Formula  Theory  Remark  Valence band offset ΔE_v (positive if lower in the substrate) [eV]
orthorhombic tin monosulfide (100) on top of chalcopyrite CaGeN2(001), lattice match 2  ML-r2SCAN+rVV10 with HSE06 band edges  -  1.04
trigonal Mg4Ta2O9(0001) on top of cubic cadmium telluride (111)B  ML-r2SCAN+rVV10 with HSE06 band edges  -  -2.18
t-ZrO2(001) on top of rhombohedral CuRhO2(01-12)  ML-r2SCAN+rVV10 with HSE06 band edges  -  -2.67
Pnma MoO3(100) on P42/mnm SnO2(100)  ML-r2SCAN+rVV10 with HSE06 band edges  -  -0.82
monoclinic lanthanum disilicate (011) on top of bixbyite gadolinium oxide (110)  ML-r2SCAN+rVV10 with HSE06 band edges  4f levels left out  -0.38
matlockite-type neodymium oxychloride (001) on top of zircon-type zirconium silicate (100)  ML-r2SCAN+rVV10 with HSE06 band edges  4f levels left out  0.90
monoclinic bismuth disulfide (10-1) on top of cubic magnesium aluminate (100)  ML-r2SCAN+rVV10 with HSE06 band edges  -  2.88
monoclinic AlGa3N4(010) [wurtzite (11-20)] on top of orthorhombic calcium stannate (010)  ML-r2SCAN+rVV10 with HSE06 band edges  -  1.40
wurtzite-stannite Cu2HgSiS4(110) on top of zircon-type tantalum borate (100)  ML-r2SCAN+rVV10 with HSE06 band edges  -  3.46
hexagonal tungsten disulfide (0001) on top of B3 aluminum antimonide (111)B  ML-r2SCAN+rVV10 with HSE06 band edges  -  -0.78
cubic strontium oxide (100) on top of strontium orthostannate (010) [Pbam], lattice match 2  ML-r2SCAN+rVV10 with HSE06 band edges  -  0.57
P63/m Ca5P3O12F(0001) on Fd-3m Si(110)  ML-r2SCAN+rVV10 with HSE06 band edges  -  -3.79
trigonal tellurium(10-10) on top of cubic barium zirconate (100)  ML-r2SCAN+rVV10 with HSE06 band edges  -  2.06
trigonal magnesium iodide (0001) on top of high-temperature hexagonal barium aluminate (0001)  ML-r2SCAN+rVV10 with HSE06 band edges  -  -0.07
cubic TbNiSb(100) on top of zircon-type zirconium silicate (100)  ML-r2SCAN+rVV10 with HSE06 band edges  4f levels left out  4.93
tetragonal tin monoxide (001) on top of trigonal bismuth phosphate (0001)  ML-r2SCAN+rVV10 with HSE06 band edges  -  3.10
P-3m1 MgCl2(0001) on P-3m1 BaMg2Sb2(10-11)  ML-r2SCAN+rVV10 with HSE06 band edges  -  -5.51
NaCl-type potassium iodide (100) on top of B1 sodium hydride (100)  ML-r2SCAN+rVV10 with HSE06 band edges  -  -0.76
Pnma Sr2Sn(100) on Fm-3m CaS(100)  ML-r2SCAN+rVV10 with HSE06 band edges  -  2.99
cubic barium fluoride (111) on top of tetragonal InGaSb2(100) [zincblende (110)]  ML-r2SCAN+rVV10 with HSE06 band edges  -  -5.75
cubic zinc selenide (110) on top of orthorhombic silver copper sulfide (001)  ML-r2SCAN+rVV10 with HSE06 band edges  -  -0.83
cubic indium phosphide (111)B on top of rutile-type ruthenium dioxide (100), lattice match 2  ML-r2SCAN+rVV10 with HSE06 band edges  -  1.01
Fm-3m NaH(100) on Immm CsO(011), fit 2  ML-r2SCAN+rVV10 with HSE06 band edges  -  -2.53
orthorhombic iron diselenide (010) on top of trigonal silica(01-11), lattice match 2  ML-r2SCAN+rVV10 with HSE06 band edges  -  3.49
rhombohedral Bi2Te2Se(0001) on top of cubic strontium fluoride (111), lattice match 2  ML-r2SCAN+rVV10 with HSE06 band edges  -  4.08
I-4 InPS4(100) on P-4m2 InGaP2(112) [zincblende (110)], fit 3  ML-r2SCAN+rVV10 with HSE06 band edges  -  -1.31
tetragonal AlInAs2(112) [zincblende (110)] on top of zinc-blende scandium phosphide (110)  ML-r2SCAN+rVV10 with HSE06 band edges  -  0.77
orthorhombic potassium cuprate(III) (010) on top of cubic zinc selenide (110)  ML-r2SCAN+rVV10 with HSE06 band edges  -  1.24
cubic cadmium sulfide (110) on top of cubic antiperovskite Na3OCl(100)  ML-r2SCAN+rVV10 with HSE06 band edges  -  0.30
orthorhombic strontium carbonate (001) on top of rhombohedral Sb2Te2Se(0001)  ML-r2SCAN+rVV10 with HSE06 band edges  -  -1.41
orthorhombic AlInN2(110) [wurtzite (10-10)] on top of rhombohedral barium hexafluorotitanate (11-20)  ML-r2SCAN+rVV10 with HSE06 band edges  -  4.94
rhombohedral indium monoselenide (0001) on top of titanium dioxide (110) [P4_2/mnm], lattice match 2  ML-r2SCAN+rVV10 with HSE06 band edges  -  2.45